Neural-network predictions for known or invented materials (not calculations):

Task: estimate the ML-DFT-r2SCAN result for a pair of Si_Mg and Mg_Si antisite defects in Mg4SiGeO8 (Cm) (charge: 0).
Answer: formation energy of a pair of neighbouring anti-site defects 2.3 eV

Task: estimate the ML-DFT-r2SCAN result for a pair of O_Te and Te_O antisite defects in ZnGeTeO6 (P312) (charge: 0).
Answer: formation energy of a pair of neighbouring anti-site defects 10.8 eV

Q: What does ML-DFT-r2SCAN give for Ni and Mg on each other's sites in MgNiO3 (R-3) (charge: 0)?
A: The formation energy of a pair of neighbouring anti-site defects is 1.8 eV.

Q: What does ML-DFT-r2SCAN give for a pair of Ag_Sc and Sc_Ag antisite defects in ScAg2 (I4/mmm) (charge: 0)?
A: The formation energy of a pair of neighbouring anti-site defects is 2.1 eV.